A fitted model's guesses for known or invented materials (not calculations)

ML-HSE06 gives a (310) slab of LuSe2 (Pnma) (from the bulk band edges) an ionization energy of 5.55 eV.
ML-r2SCAN+rVV10 with HSE06 band edges predicts that Pnnm InS(100) on P21/m ZrSe3(001) has a valence offset (film less substrate) of -1.27 eV.
ML-r2SCAN+U predicts that ScFe3Cu2O8 (P4_122) has a bulk modulus of 181 GPa.
ML-r2SCAN gives a-Si:H (64 at.% Si and 36 at.% H, 2.019 g/cm3) (remark: a learned potential made the glass) a static dielectric constant of 11.5.
ML-r2SCAN+rVV10 with HSE06 band edges gives NiF2(100) [P4_2/mnm] deposited on BaTiO3(11-20) [R3m] a valence offset (film less substrate) of -0.68 eV.
ML-r2SCAN gives PdPt2Cu (P4/mmm) a shear modulus of 69 GPa.
ML-r2SCAN predicts that Sr3Se4 (P4/mcc) has a predicted band gap of 1.33 eV.
ML-HSE06 predicts that a (10-12) slab of α-AlAsO4 (from the bulk band edges) has an ionization energy of 9.93 eV.